{"compound": "YH₂ contact on 6H-SiC(0001)", "method": "ML-r2SCAN meta-GGA", "interface energy [J/m^2]": 1.56}
{"compound": "ReZr/amorphous Al₂O₃ stack, with 4.5 O/nm² at the interface", "method": "ML-r2SCAN meta-GGA", "remark": "a learned potential made the glass", "work of separation with slabs frozen at the interface geometry [J/m^2]": 3.04}